Surrogate-model predictions

Compound  Method  Remark  Work of separation [J/m²]
Fm-3m Na2Se(110) on F-43m SiGe(110)  estimated r²SCAN+rVV10  -  0.77
P63/mmc Os(10-11) on Fm-3m Ag(110)  estimated r²SCAN+rVV10  -  3.15
cubic K2O(111) covered by orthorhombic NbB(010)  estimated r²SCAN+rVV10  this method failed a lab check: work of separation  0.36
rhombohedral RbTmO2(10-14) covered by cubic TbZn(110)  estimated r²SCAN+rVV10  this method failed a lab check: work of separation  1.44